{"compound": "V3TcB4", "space_group": "Pmm2", "system": "(001) surface", "method": "ML-r2SCAN", "surface energy γ [J m-2]": 3.45}
{"compound": "amorphous Ni85Sr10Sc5 oxynitride with 20% N", "method": "ML-r2SCAN+rVV10", "remark": "a learned potential made the glass", "elastic modulus (E) [GPa]": 91}